Estimates, from a fitted model

Columns: ML-estimated band gap [eV]; ML-estimated melting point T_m [K]; ML-estimated Debye temperature [K]
Sb2Se2.45S0.55 1.19, 834, 180
Sr0.05Ca0.95SbO2Cl (I4/mmm) 3.71, 1169, 270
Cs0.99Rb0.01ErZnTe3 1.78, 1400, 150
Pt3Rb2Se4 1.60, 1124, 120
K7BeSbPb6O13 2.82, 1056, 210
Tl0.85Rb0.15Br 2.99, 644, 110
Ti0.2Al0.8S3 2.02, 891, 290
Co3Se3S10 (P21) 1.37, 780, 320